crystal  space group  case  functional  surface energy per unit area [J/m^2]
Zn$_{5}$Ga$_{3}$  #65  (0 1 0) slab  ML-r²SCAN  0.59